Estimates for ideal, clean interfaces

estimated r2SCAN+rVV10 gives a Mg3Sb2(0001)/Rb2O(111) stack a work of separation (WoS) of 1.23 J/m^2.
estimated r2SCAN+rVV10 gives P4/mbm Mo3B2(110) on Fd-3m Ti2C(110) a work of separation (WoS) of 6.32 J/m^2.
estimated r2SCAN+rVV10 predicts that a Pd3Sn(100)/Pt3Si(110) stack has a work of separation (WoS) of 3.47 J/m^2.
estimated r2SCAN+rVV10 predicts that a WN(10-10)/RuAs2(101) stack (remark: this method failed a lab check: work of separation) has a work of separation (WoS) of 1.09 J/m^2.
estimated r2SCAN+rVV10 gives a NiO(100)/SrHfO3(101) stack a work of separation (WoS) of 2.28 J/m^2.
estimated r2SCAN+rVV10 gives Fd-3m Gd2Ti2O7(100) on C2/c BiVO4(010) a work of separation (WoS) of 1.28 J/m^2.
estimated r2SCAN+rVV10 predicts that a NbSe2(0001)/ErMg(111) stack has a work of separation (WoS) of 2.78 J/m^2.
estimated r2SCAN+rVV10 predicts that a Be(10-11)/Sr3P2O8(01-15) stack (remark: this method failed a lab check: work of separation) has a work of separation (WoS) of 0.93 J/m^2.
estimated r2SCAN+rVV10 predicts that an Y2C3(100)/Hf3Te2(001) stack has a work of separation (WoS) of 1.03 J/m^2.
estimated r2SCAN+rVV10 gives Fm-3m HfB12(110) on I41/a BaWO4(101) (remark: this method failed a lab check: work of separation) a work of separation (WoS) of 1.21 J/m^2.
estimated r2SCAN+rVV10 predicts that a CoSi(100)/Ni3P(100) stack has a work of separation (WoS) of 3.61 J/m^2.
estimated r2SCAN+rVV10 predicts that a V3S(101)/tetragonal MoO2(100) stack has a work of separation (WoS) of 3.02 J/m^2.
estimated r2SCAN+rVV10 predicts that a MgAg(110)/CuAl2(101) stack has a work of separation (WoS) of 2.06 J/m^2.
estimated r2SCAN+rVV10 gives a VP(10-10)/Nb3Si2(100) stack a work of separation (WoS) of 3.17 J/m^2.
estimated r2SCAN+rVV10 gives a Cu(100)/Cs2Se3(010) stack (remark: this method failed a lab check: work of separation) a work of separation (WoS) of 1.15 J/m^2.
estimated r2SCAN+rVV10 predicts that a Ti2GaN(10-11)/WC(10-11) stack has a work of separation (WoS) of 3.55 J/m^2.